Note: every value here is a machine-learned estimate of the named method's result; none was calculated or measured. Some random noise has been added.

This section concerns the H-Si pair (H$_{i}$–Si$_{S}$) in zincblende ZnS (F-43m), whose binding energy (neutral pair from neutral constituents, > 0 is attractive) in surrogate HSE is 3.84 eV.
Method: surrogate HSE; property: binding energy of the complex (neutral defects, positive means attraction); structure: the complex formed by Na on the Ga site and vanadium on the Ga site in gallium arsenide (GaAs); value: 2.33 eV.
Question: For the complex formed by an interstitial Ta atom and an interstitial Zn atom in bixbyite In2O3, what is the binding energy for neutral pair from neutral constituents (energy released on pairing) in surrogate HSE? Answer: -0.31 eV.
For reference, the surrogate HSE binding energy (positive = bound) for neutral defects for the Si<sub>P</sub>–Ga<sub>In</sub> complex in zinc-blende indium monophosphide (F-43m) is 0.1 eV.
Surrogate HSE predicts the binding energy (positive if they attract) (between neutral defects) for Pt on Cd's site next to interstitial H in zinc-blende CdTe (F-43m) to be about 1.90 eV.
The association energy for neutral pair from neutral constituents (positive = bound) obtained with surrogate HSE for the ruthenium-molybdenum pair (Ruᵢ–Moᵢ) in cubic gallium monoarsenide is 1.4 eV.
Density functional theory with surrogate HSE puts the binding energy of the complex for neutral pair from neutral constituents (energy released on pairing) for the vacancy-Nb pair (VBe–NbBe) in wurtzite BeO at about 8.5 eV.
The surrogate HSE value of the binding energy (positive if they attract) (between neutral defects) for a complex of an interstitial titanium atom and a beryllium atom occupying a germanium lattice site in α-quartz germanium dioxide is 6.9 eV.
In surrogate HSE, the E_bind (isolated defects minus complex) for neutral pair from neutral constituents associated with a tin atom occupying a silicon lattice site paired with an interstitial hafnium atom in zircon-type ZrSiO4 is 2.87 eV.
If surrogate HSE is used for the nearest-neighbour pair of a single Be atom replacing W and a single As atom replacing Se in monolayer WSe₂, the resulting pair binding energy (neutral charge states, negative if unbound) is 0.89 eV.
Based on surrogate HSE, the binding energy of the complex (positive if bound) for neutral defects for a vacancy of Al next to Hf on Al's site in zinc-blende AlAs (F-43m) is estimated at 2.0 eV.
Using surrogate HSE, we find that the binding energy (separated minus paired, all defects neutral) for the 1NN complex of F on the Mo sublattice with an extra Ag atom on the monolayer in monolayer MoTe₂ is 2.4 eV.
As for the Ga–vacancy complex (Ga_La–V_O) in hexagonal lanthanum oxide, the binding energy (positive if they attract) (between neutral defects) with surrogate HSE comes out at about 0.5 eV.
The pair binding energy (> 0 is attractive) for neutral pair from neutral constituents obtained with surrogate HSE for the vacancy–Cu complex (V_S–Cu_i) in zinc blende ZnS is 2.4 eV.
